Machine-learning estimates, not calculations

| Crystal | Symmetry | Case | Theory | Result |
|---|---|---|---|---|
| diamond cubic Si | Fd-3m | Ga on Si's site next to Hf on Si's site | ML-predicted HSE06 | association energy ((Ga$_{\mathrm{Si}}$-Hf$_{\mathrm{Si}}$) (q = 0) formed from Ga$_{\mathrm{Si}}$ (q = -1) + Hf$_{\mathrm{Si}}$ (q = 0) + h⁺, energy cost of separating the pair) 0.45 eV |
| baddeleyite (ZrO$_{2}$) | - | defect pair of C substituting for O and interstitial O | ML-estimated HSE06 | association energy ((C$_{\mathrm{O}}$-O$_{\mathrm{i}}$) (q = +4) formed from C$_{\mathrm{O}}$ (q = +4) + O$_{\mathrm{i}}$ (q = 0), energy cost of separating the pair) 4.41 eV |
| m-HfO$_{2}$ | - | defect pair of Fe substituting for Hf and Nb substituting for Hf | estimated HSE06 | association energy ((Fe$_{\mathrm{Hf}}$-Nb$_{\mathrm{Hf}}$) (q = 0) formed from Fe$_{\mathrm{Hf}}$ (q = -1) + Nb$_{\mathrm{Hf}}$ (q = +1), energy cost of separating the pair) 0.3 eV |
| alpha-Al2O3 | R-3c | Ge on Al's site next to Li on Al's site | estimated HSE06 | association energy (neutral defects, energy cost of separating the pair) 5.53 eV |
| 4H-SiC | - | defect pair of Cr substituting for Si and Ge substituting for Si | ML-estimated HSE06 | association energy (Fermi level at the valence band maximum, energy cost of separating the pair) -0.03 eV |
| β-Ga$_{2}$O$_{3}$ | C2/m, monoclinic | defect pair of Cl substituting for O and Lu substituting for Ga | estimated HSE06 | association energy (neutral defects, energy cost of separating the pair) -0.18 eV |
| hexagonal GaN | - | defect pair of Be at an interstitial site and F at an interstitial site | ML-estimated HSE06 | association energy (neutral defects, energy cost of separating the pair) 4.14 eV |
| ordered Hf$_{0.5}$Zr$_{0.5}$O$_{2}$ | Pc, monoclinic | defect pair of Y substituting for Hf and a Zr vacancy, atomically ordered alloy | ML-predicted HSE06 | association energy ((Y$_{\mathrm{Hf}}$-V$_{\mathrm{Zr}}$) (q = -3) formed from Y$_{\mathrm{Hf}}$ (q = -1) + V$_{\mathrm{Zr}}$ (q = -2), energy cost of separating the pair) 0.1 eV |